formula; symmetry; method; absorptive part of the interband relative permittivity at 0.75 eV
Zr2Al2Fe5Co7; R3m; ML-r2SCAN; 53
Sr2TaPd9; P4/mmm; ML-r2SCAN; 17.5
ordered DyAl2.5In1.5Zn3Ag12; R3m; ML-r2SCAN; 79
In2RhNiGa4; Amm2; ML-r2SCAN; 44.4
ScTi2Ir9; P4/mmm; ML-r2SCAN; 46.9
AcZrSe3; Cmcm; ML-r²SCAN+rVV10; 6.0
SrRh2B2; I4/mmm; ML-r2SCAN; 23.9
Y2Pd5Ag5; Pmmm; ML-r2SCAN; 40.3